A fitted model's guesses:

According to ML-HSE06 + SOC, GaAs0.25P0.75/AlAs on InP(001) (remark: this method failed a lab check) has an E_v(GaAs0.25P0.75) - E_v(AlAs) of 0.43 eV.

According to ML-r²SCAN, a Pd3Ta/a-HfO2 stack, interfacial oxygen 4.5 nm⁻² (remark: a learned potential made the glass; this method failed a lab check) has an effective metal work function of 4.81 eV.

At the ML-r2SCAN+rVV10 level, Ni2Si(100) [Pnma] on top of TbPO4(100) [I4_1/amd] (remark: this method failed a lab check) shows an ideal work of separation of 1.04 J/m².

According to ML-r2SCAN+rVV10 with HSE06 band edges, N on Te's site in SbSiTe3 (R-3) (remark: further charges may be stable) has a transition level ε(0/-1) measured from the VBM of 0.00 eV.

According to ML-r²SCAN, a crystalline Hf3AlN4/a-ZrO2 stack, interfacial oxygen 7 nm⁻² (remark: a learned potential made the glass; this method failed a lab check) has an effective metal work function of 3.89 eV.

At the ML-HSE06 level, SiAlYOx glass (Si:Al:Y = 45:43:12) (remark: a learned potential made the glass) shows an estimated electronic band gap taking tail states into account of 5.68 eV.

According to ML-HSE06 + SOC, the InAs0.0625P0.9375/In0.875Ga0.125P heterojunction (substrate: ZnSe(001)) (remark: this method failed a lab check) has an E_v(InAs0.0625P0.9375) - E_v(In0.875Ga0.125P) of 0.08 eV.

According to ML-HSE06, Al_Si in Zn2SnSiP4 (I-4) (remark: further charges may be stable) has a transition level ε(0/-1) measured from the VBM of 0.04 eV.

According to ML-HSE06 + SOC, the In0.5Ga0.5P/GaSb heterojunction (substrate: InP(001)) (remark: this method failed a lab check) has an E_v(In0.5Ga0.5P) - E_v(GaSb) of -1.08 eV.

At the ML-HSE06 level, C6H10Cl2O2 (P-1) shows an estimated band-gap energy of 6.05 eV.

At the ML-r²SCAN level, non-crystalline Fe–Zr–Ni–Y (60 at.% Fe, 23 at.% Zr, 12 at.% Ni and 5 at.% Y) (remark: a learned potential made the glass) shows a gravimetric density of 7.26 g/cm3.

According to ML-DD-RSH-CAM, Ba on Ga's site in BaLaGaO4 (P212121) (remark: further charges may be stable) has a transition level ε(+1/0) measured from the VBM of 2.20 eV.

According to ML-r2SCAN+rVV10, Cs4AgAuP2 (C2/m) has an effective mass of holes of 1.45 m0.

At the ML-r²SCAN level, KZnAl3 (I4mm) shows a formation enthalpy of -0.03 eV/atom.

At the ML-r²SCAN level, MnFe4Co6Si (Immm) shows a K_0 of 211 GPa.

According to ML-r²SCAN, neutral V_O in Pt3Y4GeO14 (R-3m) (O-rich) has an E_f of 2.95 eV.

At the ML-HSE06 level, BaZnAl2S5 (P6_3/m) shows an estimated band-gap energy of 3.74 eV.

According to an ML model of a dielectric-dependent hybrid + SOC, the CaSn0.5Ti0.5O3/PbTiO3 heterojunction (substrate: K0.5Ag0.5Ta0.75Sb0.25O3(001)) (remark: this method failed a lab check) has an E_c(PbTiO3) - E_c(CaSn0.5Ti0.5O3) of -1.15 eV.

According to ML-r²SCAN, Hf2Pd on an In2AsP(001) substrate has a γ_int of -0.13 J/m².

According to ML-r2SCAN+rVV10, the (100) face of Cd3Zn2TeS4 (Imm2) (from the bulk band edges) has an IP of 5.39 eV.

At the ML-r2SCAN with HSE06's shift level, Zn–Te–S glass (14 at.% Zn, 36 at.% Te and 50 at.% S) (remark: a learned potential made the glass; this method failed a lab check) shows an estimated E_Tauc of 0.85 eV.

At the ML-r2SCAN+rVV10 level, the (10-17) surface of InGaAsP (R3m) shows an IP of 5.15 eV.

At the ML-r2SCAN with HSE06's shift level, ZrLaHfAlOx glass (Zr:La:Hf:Al = 34:29:26:11) (remark: a learned potential made the glass; this method failed a lab check) shows an estimated E_Tauc of 5.35 eV.

According to ML-r2SCAN on a learned potential's paths, N migration by the interstitial mechanism in Nb2N3 (Pnma) (path: the easiest) has a diffusion barrier of 1.06 eV.

At the ML-r2SCAN, without spin-orbit coupling, over all directions level, CaBiGa3O7 (P-1) shows a conduction-band effective mass of 1.01 m0.

At the ML-r2SCAN+rVV10 level, Rh(001) on Mg-ended KMgF3(001) (cubic perovskite structure) (remark: this method failed a lab check) shows an ideal work of separation of 0.66 J/m².

At the ML-r2SCAN+rVV10 level, the interface between K(110) and olivine-structured BeAl2O4(101) (remark: this method failed a lab check) shows an ideal work of separation of 0.77 J/m².

At the ML-HSE06 level, BaFeF5 (P21/c) shows a high-frequency dielectric constant of 2.43.

According to ML-r2SCAN+rVV10, ThO2(H2AsO4)2·H2O (C2/c) has a shear modulus G of 24.2 GPa.

According to ML-r²SCAN, AlZrTaOx glass (Al:Zr:Ta = 67:27:6) (remark: a learned potential made the glass) has a static relative permittivity of 13.2.

At the ML-HSE06 + SOC level, the Al0.4375Ga0.5625As0.8125Sb0.1875/GaN heterojunction (substrate: GaAs(001)) (remark: this method failed a lab check) shows an E_v(Al0.4375Ga0.5625As0.8125Sb0.1875) - E_v(GaN) of 1.06 eV.

According to ML-r2SCAN+rVV10, InBSb2 (I-42d) has an average linear thermal expansivity at room temperature of 5.9 10⁻⁶/K.